Estimates for ideal, clean interfaces

* Pbam Ti9Se2(010) on Pnma CaTiO3(010): ML-r2SCAN+rVV10 (remark: this method failed a lab check: work of separation) interfacial work of separation 2 J/m^2
* P42/mnm RuO2(110) on P4/nmm NdSF(001): ML-r2SCAN+rVV10 (remark: this method failed a lab check: work of separation) interfacial work of separation 1.18 J/m^2
* Ac(111)/V8N(100): ML-r2SCAN+rVV10 interfacial work of separation 2.69 J/m^2
* Co2MnGa(100)/BaNb4O6(001): ML-r2SCAN+rVV10 interfacial work of separation 2.73 J/m^2
* Im-3m Cr(111) on Fm-3m Co(111): ML-r2SCAN+rVV10 interfacial work of separation 4.35 J/m^2
* Au(111)/LaRh(111): ML-r2SCAN+rVV10 interfacial work of separation 2.38 J/m^2
* MgAg(110)/t-HfO2(001): ML-r2SCAN+rVV10 (remark: this method failed a lab check: work of separation) interfacial work of separation 1.08 J/m^2
* MoGe2(001)/monoclinic ZrO2(11-1): ML-r2SCAN+rVV10 (remark: this method failed a lab check: work of separation) interfacial work of separation 1.55 J/m^2